Machine-learning estimates, not calculations

fcc palladium(100)/rhombohedral Ba3W2O9(01-12) by ML-predicted r²SCAN+rVV10 (remark: this method failed a lab check: work of separation) -> W_sep 0.79 J/m²
tetragonal Nb3B2(100)/hexagonal copper(II) sulfide (0001) by ML-predicted r²SCAN+rVV10 -> W_sep 4 J/m²
tetragonal copper aluminum diselenide (101)/rhombohedral RbDyO2(10-14) by ML-predicted r²SCAN+rVV10 -> W_sep 0.69 J/m²
Cmcm HfGe2(021) on P6/mmm LaGa2(0001) by ML-predicted r²SCAN+rVV10 -> W_sep 2.46 J/m²